ML estimates for real and hypothetical materials

ML-HSE06+SOC predicts that InSb/In0.5Ga0.5As0.8125P0.0625Sb0.125 on InAs(001) (remark: this method failed a lab check) has a hole barrier from InSb into In₀.₅Ga₀.₅As₀.₈₁₂₅P₀.₀₆₂₅Sb₀.₁₂₅ of 0.68 eV.

ML-HSE06+SOC gives an InAs/In₀.₃₇₅Al₀.₀₆₂₅Ga₀.₅₆₂₅P heterostructure, coherently strained to (001)-oriented GaAs (remark: this method failed a lab check) a hole barrier from InAs into In₀.₃₇₅Al₀.₀₆₂₅Ga₀.₅₆₂₅P of 0.80 eV.